## rubidium tetrathiophosphate(110) surface in #31
ML-r²SCAN results
ionization potential (IP): 4.2 eV

## Ga₃W₂Se₇(112̄0) surface in #174
ML-r²SCAN results
ionization potential (IP): 5.2 eV